Machine-learning estimates, not calculations

ML-HSE06 predicts that the first-neighbour pair formed by a vacancy left by a missing Hf atom and an interstitial Cu atom in monoclinic HfO2 has a complex binding energy, v_Hf(-3) + Cu_i(+2) → v_Hf–Cu_i(-1) of 4.41 eV.